Compound & Symmetry & System & Theory & Remark & Result \\
\hline
PtSn/AlGaN2 (0001) interface & - & - & ML-r²SCAN & - & interface energy 1.70 J/m² \\
Y5O4 & R-3m, no. 166 & (0001) slab & ML-RPBE & - & adsorption energy of O by RPBE -3.34 eV \\
lanthanum borate & Pnma, no. 62 & (100) slab, from the bulk band edges & ML-HSE06 & - & ionization energy 7.11 eV \\
SrLuCuSe2S & Cmcm, no. 63 & (010) slab & ML-r²SCAN & - & ionization energy 2.83 eV \\
GeSb4Se8 & F-43m, no. 216 & - & ML-r²SCAN & - & electronic permittivity by r2SCAN 12.5 \\
lead (110)/single-layer lead iodide contact & - & - & ML-r²SCAN+rVV10 & - & unrelaxed work of separation 0.24 J/m² \\
Ti3N4 & Pnma & - & ML-r²SCAN & - & static dielectric constant 139 \\
Ba3GeO & Pnma & Ba migration by the vacancy mechanism, charge: 2, path: the easiest & ML-HSE06 on a learned potential's paths & - & migration barrier 0.42 eV \\
strontium peroxide & I4/mmm, no. 139 & (001) slab & ML-r²SCAN+rVV10 & - & ionization energy 5.10 eV \\
MgNi4Cu & F-43m, no. 216 & neutral nickel vacancy (V_Ni), Ni-rich chemical potentials & ML-r²SCAN & - & formation energy 1.03 eV \\
bilayer of Li2SO3 & - & - & ML-r²SCAN+rVV10 & this method failed a lab check & work of separation 0.253 J/m² \\
SrLaCuN2 & I4mm, no. 107 & nitrogen self-interstitial (N_i) & ML-DD-RSH-CAM & further charges may be stable & transition level above valence band (0/-1) 1.13 eV \\
strontium oxide (100) on a Ca3BiN (100) substrate & - & - & ML-r²SCAN+rVV10 & this method failed a lab check & work of separation 0.77 J/m² \\
KLiUS3 & Cmcm & - & ML-r²SCAN+rVV10 & - & formation energy -1.73 eV/atom \\
KYSi2O6 & Cc, no. 9 & (010) slab & ML-r²SCAN & - & adsorption energy of CO by r2SCAN -0.70 eV \\
TaZnAl4 & I41/amd, no. 141 & - & ML-r²SCAN & - & bulk modulus 119 GPa \\
tetracalcium trialuminate (100) on a barium orthoplumbate (001) substrate & - & - & ML-r²SCAN+rVV10 & this method failed a lab check & work of separation 1.35 J/m² \\
interface of β-Al1.5In0.5O3 with β-In0.25Ga1.75O3, strained to β-Ga2O3 (001) & - & - & an ML model of a dielectric-dependent hybrid + spin-orbit coupling & this method failed a lab check & electron barrier from the first layer into the second -0.95 eV \\
BaBiZnVO6 & P21/m & (20-1) surface & ML-r²SCAN & - & surface energy 0.56 J/m2 \\
BaScSe2 & I222, no. 23 & (010) slab & ML-RPBE & - & surface energy 0.33 J/m2 \\
β-Al0.75In0.5Ga0.75O3/β-AlGaO3 on β-Ga2O3(−201) & - & - & an ML model of a dielectric-dependent hybrid + spin-orbit coupling & this method failed a lab check & electron barrier from the first layer into the second 0.63 eV \\
Sc8Ru2Au & Imm2 & (110) surface & ML-r²SCAN & - & surface energy 1.41 J/m2 \\
ordered Ba0.5Ca0.5F2 & I41/amd, no. 141 & - & ML-r²SCAN+U & - & predicted band gap 7.19 eV \\
KInP2S7 & C2 & - & ML-r²SCAN & - & electronic permittivity 4.64 \\